Estimates, from a fitted model

Room-temperature ML-estimated hardness of Ti0.35Hf0.65C: 54 gigapascals
Room-temperature ML-estimated hardness of EuCuAsS3: 2.03 gigapascals
Room-temperature ML-estimated hardness of Pd5.6O0.4: 0.98 gigapascals